Calculated results with some random noise added

polar orthorhombic HfO2, Mg_Hf-Sr_Hf pair by approximate HSE06 (remark: the host may rearrange around Mg_Hf–Sr_Hf(-2)) → ε(-2/-4) − E_V 2.28 eV